Estimated by a model fitted to DFT

When the As–Li complex (As_N–Li_Al) in wurtzite AlN is calculated with ML-predicted HSE06 hybrid DFT, the pair binding energy (As_N⁰ + Li_Al²⁻ ⇌ (As_N-Li_Al)²⁻, isolated defects minus complex) is 0.43 eV.
We ran ML-predicted r2SCAN meta-GGA on Mn_i migration in corundum Al2O3 (No. 167) (net charge +4) and found that its migration barrier is 3.66 eV.
When the F–Na complex (F_O–Na_In) in monoclinic indium gallium zinc oxide (InGaZnO4) (No. 10) (an ordered alloy) is calculated with ML-estimated HSE06 hybrid DFT, the pair binding energy (Fermi energy at mid-gap, isolated defects minus complex) is 1.19 eV.
We ran surrogate HSE06 hybrid DFT on Si on Ga's site next to interstitial O in wurtzite GaN (P63mc) and found that its pair binding energy (Fermi energy at the valence band edge, isolated defects minus complex) is -0.1 eV.
We ran estimated HSE06 hybrid DFT on the Ca–Se complex (Ca_Ga–Se_As) in zinc-blende GaAs (No. 216) and found that its pair binding energy (Ca_Ga¹⁻ + Se_As¹⁺ ⇌ (Ca_Ga-Se_As)⁰, isolated defects minus complex) is 0.66 eV.
When the La–O complex (La_Ga–O_i) in monoclinic Ga2O3 is calculated with ML-HSE06 hybrid DFT, the pair binding energy (La_Ga¹⁺ + O_i¹⁺ ⇌ (La_Ga-O_i)²⁺, isolated defects minus complex) is 0.54 eV.
When W migration by the interstitial mechanism in C (Fd-3m) (diamond-cubic, charge +2) is calculated with estimated r2SCAN meta-GGA, the migration barrier is 3.4 eV.
When the N–Zn complex (N_O–Zn_Mg) in B1 MgO is calculated with surrogate HSE06 hybrid DFT, the pair binding energy (neutral defects, isolated defects minus complex) is 0.43 eV.
We ran ML-predicted HSE06 hybrid DFT on In on C's site next to Si on C's site in 4H-SiC (P63mc) and found that its pair binding energy (In_C¹⁺ + Si_C⁰ ⇌ (In_C-Si_C)¹⁺, isolated defects minus complex) is 0.75 eV.
We ran ML-predicted HSE06 hybrid DFT on the Ca–Ta complex (Ca_Y–Ta_Y) in C-type Y2O3 (remark: shallow levels aren't counted) and found that its charge-state transition level (1-/2-) referenced to the VBM is 5.65 eV.
We ran ML-estimated HSE06 hybrid DFT on F_i migration in zinc-blende ZnS (No. 216) (singly negative) and found that its migration barrier is 1.26 eV.
When the Mg–Ta complex (Mg_Hf–Ta_Zr) in monoclinic ordered Hf0.5Zr0.5O2 (No. 7) (an ordered alloy) is calculated with surrogate HSE06 hybrid DFT (remark: shallow levels aren't counted), the charge-state transition level (1+/1-) referenced to the VBM is 0.94 eV.
When the Li–Nb complex (Li_Ge–Nb_Ge) in α-quartz GeO2 is calculated with estimated HSE06 hybrid DFT (remark: shallow levels aren't counted), the charge-state transition level (2+/1+) referenced to the VBM is 0.64 eV.
We ran estimated HSE06 hybrid DFT on the Mg–Mn complex (Mg_Hf–Mn_Hf) in orthorhombic hafnium oxide (HfO2) (No. 29) (remark: shallow levels aren't counted) and found that its charge-state transition level (4-/5-) referenced to the VBM is 5.21 eV.
We ran ML-predicted r2SCAN meta-GGA on V_O-mediated Se_O diffusion in wurtzite BeO (No. 186) (net charge 0) and found that its migration barrier is 4.98 eV.
When the Al–Ca complex (Al_In–Ca_In) in bixbyite In2O3 (No. 206) is calculated with estimated HSE06 hybrid DFT, the pair binding energy (neutral defects, isolated defects minus complex) is 0.44 eV.
When Te on Si's site next to interstitial Fe in diamond cubic Si (Fd-3m) is calculated with ML-predicted HSE06 hybrid DFT (remark: shallow levels aren't counted), the charge-state transition level (2+/1+) referenced to the VBM is 0.56 eV.
When the C–Sn complex (C_O–Sn_Zn) in zincite (ZnO) is calculated with estimated HSE06 hybrid DFT (remark: shallow levels aren't counted), the charge-state transition level (1+/0) referenced to the VBM is 2.33 eV.
When V_N-mediated Re_N diffusion in rock-salt ZrN (No. 225) is calculated with surrogate r2SCAN meta-GGA, the migration barrier is 3.91 eV.
When the Ca–Li complex (Ca_Al–Li_Al) in zinc-blende AlAs is calculated with ML-estimated HSE06 hybrid DFT (remark: shallow levels aren't counted), the charge-state transition level (2-/3-) referenced to the VBM is 1.31 eV.
When the Mg–Na complex (Mg_Si–Na_i) in low quartz (SiO2) is calculated with ML-HSE06 hybrid DFT, the pair binding energy (Mg_Si²⁻ + Na_i¹⁺ ⇌ (Mg_Si-Na_i)¹⁻, isolated defects minus complex) is 2.6 eV.
When the W–Zn complex (W_Mo–Zn_Mo) in 2H-MoS2 is calculated with ML-predicted HSE06 hybrid DFT (remark: shallow levels aren't counted), the charge-state transition level (0/1-) referenced to the VBM is 0.25 eV.
We ran ML-estimated r2SCAN meta-GGA on V_O-mediated Si_O diffusion in monoclinic ZrO2 (No. 14) (net charge 0) and found that its migration barrier is 2.6 eV.
When interstitial vanadium diffusion in zinc-blende GaP (No. 216) (singly positive) is calculated with ML-r2SCAN meta-GGA, the migration barrier is 1 eV.
We ran ML-predicted HSE06 hybrid DFT on the Fe–vacancy complex (Fe_B–V_N) in h-BN (No. 194) (remark: shallow levels aren't counted) and found that its charge-state transition level (1-/2-) referenced to the VBM is 5.34 eV.
When the Mg–Ta complex (Mg_In–Ta_In) in CuAu-I ordered In0.5Ga0.5As (an ordered alloy) is calculated with estimated HSE06 hybrid DFT, the pair binding energy (Mg_In¹⁻ + Ta_In¹⁺ ⇌ (Mg_In-Ta_In)⁰, isolated defects minus complex) is 0.28 eV.
When the C–Cu complex (C_Sb–Cu_i) in GaSb-I is calculated with surrogate HSE06 hybrid DFT, the pair binding energy (Fermi energy at the conduction band edge, isolated defects minus complex) is 0.38 eV.
When As on Te's site next to S on Te's site in zinc-blende CdTe (F-43m) is calculated with ML-predicted HSE06 hybrid DFT, the pair binding energy (neutral defects, isolated defects minus complex) is -0.09 eV.
When V_O-mediated S_O diffusion in rhombohedral LiTaO3 (No. 161) (doubly positive) is calculated with ML-predicted r2SCAN meta-GGA, the migration barrier is 2.05 eV.
When a vacancy of Si next to interstitial Cu in zinc-blende SiGe (F-43m) (an ordered alloy) is calculated with surrogate HSE06 hybrid DFT (remark: shallow levels aren't counted), the charge-state transition level (1-/2-) referenced to the VBM is 0.8 eV.